1. Na4TaNb3O12 (R3): ML-r2SCAN meta-GGA zero point energy 62.8 meV/atom
2. AlCa3P3 (Cmce): ML-r2SCAN+rVV10 hole mass (along c) 0.86 m_e
3. Pt8Ni3Fe2Cr4 (C2/m): ML-r2SCAN meta-GGA elastic constant (C12) 159 GPa
4. Ti8Zn12CoIr3 (R3m): ML-r2SCAN meta-GGA magnetisation 0.022 T
5. ordered SrNi2Sb0.5P1.5 (P-4m2): ML-r2SCAN meta-GGA interband ε2 (1 eV) 24.9
6. ZnRuMn2N (P4/mmm): ML-r2SCAN meta-GGA interband ε2 (3 eV) 13.5
7. SrAuZn2Si (I4mm): ML-r2SCAN meta-GGA unscreened plasma energy of free electrons 5.51 eV
8. Ga3CuLa2 (Fmmm): ML-r2SCAN meta-GGA permittivity at 633 nm (ε1) 1.5
9. Na4GeSe4 (P-421c): ML-r2SCAN meta-GGA hole mass (in the ab plane) 1.55 m_e
10. Cd2Fe5GeB2 (I-4m2): ML-r2SCAN meta-GGA states at Fermi level 0.450 per eV per atom
11. ZnCaSrSb2 (Cmc21): ML-r2SCAN+rVV10 and r2SCAN largest longitudinal g 115 mV m/N
12. scandium phosphide (F-43m): ML-r2SCAN meta-GGA largest longitudinal e 0.20 C/m²
13. Rb2AgNbS4 (Fddd): ML-HSE06 hybrid DFT estimated least direct gap 3.20 eV
14. In4Mg6Ca (P-6m2): ML-r2SCAN meta-GGA states at Fermi level 0.323 per eV per atom
15. RhRuZrMg (F-43m): ML-r2SCAN meta-GGA interband ε2 (5 eV) 11.7
16. Rb3Mo10O30 (C2/m), at 300 K: ML-r2SCAN+U tunnelling percent of conductivity 30.3
17. Se15H12F4O (P-1): ML-r2SCAN+rVV10 shifted to the HSE06 gap onset of direct absorption at 10 per μm 2.83 eV
18. AgTbSrSeS2 (Cmcm): ML-r2SCAN+rVV10 and r2SCAN total infrared intensity 1835 km/mol
19. PmNaSe2 (R-3m): ML-r2SCAN+rVV10 and r2SCAN electron polaron binding 47 meV
20. Mn9SiNi4Ge6 (Fmmm): ML-r2SCAN meta-GGA elastic constant (C33) 196 GPa
21. Sr2OF2 (P42/nmc): ML-r2SCAN meta-GGA mean longitudinal polar phonon 49.5 meV
22. SrTaSn (P4/nmm): ML-r2SCAN meta-GGA lowest plasma frequency 0.64 eV
23. rhombohedral LaCuO3(11-20) on a bcc Na(100) substrate: ML-r2SCAN+rVV10 contact potential 3.35 eV
24. Be3Pm2Hf6O18 (P65), at 300 K: ML-r2SCAN meta-GGA isochoric heat capacity 2.70 MJ/(m³ K)